Surrogate-model predictions

surrogate r²SCAN+rVV10 predicts that hexagonal Mo2GaC(10-10) on a hexagonal Ti2GaN(10-10) substrate has a work of separation of 4 J/m^2.
surrogate r²SCAN+rVV10 gives orthorhombic InGaN2(100) [wurtzite (11-20)] on a cubic C(100) substrate a work of separation of 4.5 J/m^2.
surrogate r²SCAN+rVV10 gives cubic Nb(110) on a tetragonal HfH2(112) substrate a work of separation of 2.9 J/m^2.
surrogate r²SCAN+rVV10 gives tetragonal NbRu(101) on a cubic LaPt2(110) substrate a work of separation of 3.6 J/m^2.
surrogate r²SCAN+rVV10 gives cubic TmIn3(111) on a cubic Cs2SnCl6(111) substrate (remark: this method failed a lab check: work of separation) a work of separation of 0.7 J/m^2.
surrogate r²SCAN+rVV10 predicts that R-3m BaTiF6(11-20) on P-3m1 SrMg2N2(0001) has a work of separation of 0.7 J/m^2.
surrogate r²SCAN+rVV10 gives cubic TbMg(111) on a hexagonal Ti2GaC(0001) substrate a work of separation of 2.9 J/m^2.
surrogate r²SCAN+rVV10 predicts that cubic Fe(110) on a rhombohedral LiNbO3(11-20) substrate (remark: this method failed a lab check: work of separation) has a work of separation of 2.1 J/m^2.